Approximate values from a learned model for real and hypothetical materials (not calculations).

ML-r2SCAN+rVV10 with HSE06 band edges gives the BaMoO$_{3}$ (100)/hexagonal MoS$_{2}$ (0001) contact (remark: this method failed a lab check) an electron injection barrier of 0.4 eV.
ML-r2SCAN+rVV10 with HSE06 band edges gives Cmcm LaRh(010) on R-3m B6As(10-11) (remark: this method failed a lab check) an electron injection barrier of 1.5 eV.
ML-r2SCAN+rVV10 predicts that the monoclinic Tl$_{2}$Sb$_{4}$S$_{7}$(11$\bar{2}$) surface (space group C2/c, monoclinic) has a surface energy per unit area of 0.3 J m-2.
ML-r2SCAN gives monoclinic Na$_{3}$LaBi$_{2}$S$_{6}$ (sodium lanthanum bismuth sulfide) (space group C2/m, monoclinic) an estimated E$_{gap}$ of 2.6 eV.
ML-HSEsol gives triclinic Al$_{15}$InAg$_{16}$Te$_{8}$Po$_{24}$ (space group P1, triclinic) an estimated E$_{gap}$ of 1.0 eV.
ML-r2SCAN+rVV10 gives amorphous Ti39Zr33Au28 oxide (remark: a learned potential made the glass) a formation energy of -3.0 eV per atom.
ML-r2SCAN gives monoclinic Ni$_{3}$La$_{3}$Sb$_{2}$As (space group P2/c, monoclinic) a formation enthalpy of -1.0 eV per atom.
ML-HSE06 predicts that orthorhombic K$_{2}$PtS$_{2}$ (potassium platinum sulfide) (space group Immm, orthorhombic) has an electronic contribution to the dielectric constant of 4.7.
ML-HSE06 gives CsAlGeAs2 (space group P63mc) an estimated E$_{gap}$ of 0.9 eV.
ML-r2SCAN predicts that the (110) face of cubic Ni$_{2}$MnGe (nickel manganese germanide) (space group Fm$\bar{3}$m, cubic) has a surface energy per unit area of 1.4 J m-2.
ML-r2SCAN predicts that the (121) face of orthorhombic Sr$_{6}$Au$_{2}$P (strontium gold phosphide) (space group Pnnm, orthorhombic) has a surface energy per unit area of 0.4 J m-2.
ML-r2SCAN+rVV10 with HSE06 band edges gives the YAlO$_{3}$ (001)/Sc$_{2}$TiO$_{5}$ (001) (Pnma) heterojunction a VBO (film − the substrate) of 0.0 eV.
ML-r2SCAN+rVV10 predicts that a-Al-W-Te-O (cation ratio Al:W:Te = 52:33:15) (remark: a learned potential made the glass) has a formation energy of -2.5 eV per atom.
ML-r2SCAN+D4 predicts that trigonal As$_{2}$Se (space group P$\bar{3}$m1, trigonal) has a bulk modulus B of 37 GPa.
ML-HSE06 predicts that trigonal Ag$_{2}$CaMn$_{2}$O$_{6}$ (silver calcium manganese oxide) (space group P3$_{1}$12, trigonal) has an estimated E$_{gap}$ of 2.4 eV.
ML-r2SCAN+rVV10 with HSE06 band edges gives F-43m GaAs(110) on P-4m2 InGaSb2(001) [zincblende (100)] a VBO (film − the substrate) of -0.6 eV.
ML-r2SCAN+rVV10 gives the ZrAl$_{3}$ (001)/CuInTe$_{2}$ (001) interface (remark: this method failed a lab check) an interfacial work of separation of 1.8 J m-2.
ML-r2SCAN+U gives monoclinic SrB$_{2}$O$_{4}$ (space group P2$_{1}$/c, monoclinic) (remark: without LO-TO splitting) a highest-frequency Γ mode without LO–TO splitting of 1217 cm⁻¹.
ML-r2SCAN+rVV10 predicts that the (021) surface of ZrAu3 (space group Pmmn) has a vacuum work function of 4.6 eV.
ML-r2SCAN, averaged at 300 K, over all directions gives triclinic K$_{4}$TeO$_{5}$ (space group P$\bar{1}$, triclinic) an average hole effective mass of 19 m₀.
ML-r2SCAN+rVV10 predicts that a-Ti-Sc-O (cation ratio Ti:Sc = 69:31) (remark: a learned potential made the glass) has a modulus of elasticity of 128 GPa.
ML-r2SCAN predicts that monoclinic Ce$_{4}$SiSe$_{2}$S (space group P2/m, monoclinic) has a free-carrier plasma frequency of 2.0 eV.
ML-r2SCAN predicts that monoclinic BaHfSi2W3O16 (space group P21) (temp. 300 K) has a κ$_{lat}$ without phonon-isotope scattering of 1.6 W/(m K).
ML-PBEsol predicts that monoclinic MnNb$_{12}$V$_{3}$C$_{10}$ (manganese niobium vanadium carbide) (space group C2/m, monoclinic) has a bulk resistivity at room temperature of 70 micro-ohm cm.